{"compound": "monolayer WS2 on NiSi2(110)", "method": "ML-r²SCAN+rVV10 with HSE06 band edges", "remark": "this method failed a lab check", "electron barrier [eV]": 1.01}
{"compound": "titanium diselenide contact to single-layer bismuth selenide", "method": "ML-r²SCAN+rVV10 with HSE06 band edges", "remark": "this method failed a lab check", "electron barrier [eV]": 0.00}
{"compound": "monolayer PbI2 on ZrN(100)", "method": "ML-r²SCAN+rVV10 with HSE06 band edges", "remark": "this method failed a lab check", "electron barrier [eV]": 0.45}
{"compound": "magnesium(0001) contact to single-layer hafnium diselenide", "method": "ML-r²SCAN+rVV10 with HSE06 band edges", "remark": "this method failed a lab check", "electron barrier [eV]": 0.19}
{"compound": "lead(111) contact to single-layer tin monosulfide", "method": "ML-r²SCAN+rVV10 with HSE06 band edges", "remark": "this method failed a lab check", "electron barrier [eV]": 0.77}
{"compound": "Pt₃Sn(111) contact to single-layer germanium monosulfide", "method": "ML-r²SCAN+rVV10 with HSE06 band edges", "remark": "this method failed a lab check", "electron barrier [eV]": 1.18}
{"compound": "platinum(100) contact to single-layer palladium diselenide", "method": "ML-r²SCAN+rVV10 with HSE06 band edges", "remark": "this method failed a lab check", "electron barrier [eV]": 0.96}
{"compound": "Ta₂Se contact to single-layer gallium(II) sulfide", "method": "ML-r²SCAN+rVV10 with HSE06 band edges", "remark": "this method failed a lab check", "electron barrier [eV]": 0.37}
{"compound": "zirconium silicon selenide contact to single-layer lead iodide", "method": "ML-r²SCAN+rVV10 with HSE06 band edges", "remark": "this method failed a lab check", "electron barrier [eV]": 0.70}
{"compound": "antimony(011̄2) contact to single-layer molybdenum ditelluride", "method": "ML-r²SCAN+rVV10 with HSE06 band edges", "remark": "this method failed a lab check", "electron barrier [eV]": 0.53}
{"compound": "thallium(101̄0) contact to single-layer zirconium nitride chloride", "method": "ML-r²SCAN+rVV10 with HSE06 band edges", "remark": "this method failed a lab check", "electron barrier [eV]": 0.13}
{"compound": "hafnium(0001) contact to single-layer hafnium disulfide", "method": "ML-r²SCAN+rVV10 with HSE06 band edges", "remark": "this method failed a lab check", "electron barrier [eV]": 0.43}
{"compound": "bismuth(011̄2) contact to single-layer zirconium triselenide", "method": "ML-r²SCAN+rVV10 with HSE06 band edges", "remark": "this method failed a lab check", "electron barrier [eV]": 0.43}
{"compound": "gallium(010) contact to single-layer gallium(II) sulfide", "method": "ML-r²SCAN+rVV10 with HSE06 band edges", "remark": "this method failed a lab check", "electron barrier [eV]": 0.88}
{"compound": "zirconium silicon selenide contact to single-layer bismuth oxychloride", "method": "ML-r²SCAN+rVV10 with HSE06 band edges", "remark": "this method failed a lab check", "electron barrier [eV]": 0.22}
{"compound": "gold(100) contact to single-layer molybdenum ditelluride", "method": "ML-r²SCAN+rVV10 with HSE06 band edges", "remark": "this method failed a lab check", "electron barrier [eV]": 0.65}
{"compound": "indium(001) contact to single-layer zirconium nitride chloride", "method": "ML-r²SCAN+rVV10 with HSE06 band edges", "remark": "this method failed a lab check", "electron barrier [eV]": 0.18}
{"compound": "monolayer BiOBr on NiSi2(110)", "method": "ML-r²SCAN+rVV10 with HSE06 band edges", "remark": "this method failed a lab check", "electron barrier [eV]": -0.19}
{"compound": "monolayer MoS2 on Ta(110)", "method": "ML-r²SCAN+rVV10 with HSE06 band edges", "remark": "this method failed a lab check", "electron barrier [eV]": 0.88}
{"compound": "CuZn(110) contact to single-layer bismuth oxybromide", "method": "ML-r²SCAN+rVV10 with HSE06 band edges", "remark": "this method failed a lab check", "electron barrier [eV]": -0.25}
{"compound": "monolayer ZrS3 on Ti2CCl2", "method": "ML-r²SCAN+rVV10 with HSE06 band edges", "remark": "this method failed a lab check", "electron barrier [eV]": 0.23}
{"compound": "monolayer Bi2Te3 on Y(0001)", "method": "ML-r²SCAN+rVV10 with HSE06 band edges", "remark": "this method failed a lab check", "electron barrier [eV]": -0.68}
{"compound": "tantalum nitride (110) contact to single-layer bismuth oxyiodide", "method": "ML-r²SCAN+rVV10 with HSE06 band edges", "remark": "this method failed a lab check", "electron barrier [eV]": -0.67}
{"compound": "titanium ditelluride contact to single-layer palladium disulfide", "method": "ML-r²SCAN+rVV10 with HSE06 band edges", "remark": "this method failed a lab check", "electron barrier [eV]": 0.97}